Surrogate-model predictions

[surrogate r2SCAN+rVV10] PtS(110) (P4₂/mmc) covered by TiAl(001) (P4/mmm) (remark: this method failed a lab check: work of separation): ideal work of separation (W_sep) = 4.31 J/m²
[surrogate r2SCAN+rVV10] R-3c NaNO3(10-14) on Pna21 CdP2(100): ideal work of separation (W_sep) = 0.41 J/m²
[surrogate r2SCAN+rVV10] Cr(110) (Im3̄m) covered by Ti₂O(011̄1) (P3̄m1): ideal work of separation (W_sep) = 3.11 J/m²
[surrogate r2SCAN+rVV10] BaAgSb(0001) (P6₃/mmc) covered by ZrIr₃(111) (Pm3̄m) (remark: this method failed a lab check: work of separation): ideal work of separation (W_sep) = 0.91 J/m²
[surrogate r2SCAN+rVV10] Im-3m Li(111) on P63/mmc Sr(10-10): ideal work of separation (W_sep) = 0.88 J/m²
[surrogate r2SCAN+rVV10] InGaAs₂(112) (P4̄m2) [zincblende (110)] covered by Ac(100) (Fm3̄m) (remark: this method failed a lab check: work of separation): ideal work of separation (W_sep) = 1.73 J/m²
[surrogate r2SCAN+rVV10] TmTl(111) (Pm3̄m) covered by Cu(100) (Fm3̄m): ideal work of separation (W_sep) = 2.4 J/m²
[surrogate r2SCAN+rVV10] ZnPdF₆(0001) (R3̄) covered by TaGe₂(0001) (P6₂22) (remark: this method failed a lab check: work of separation): ideal work of separation (W_sep) = 3.41 J/m²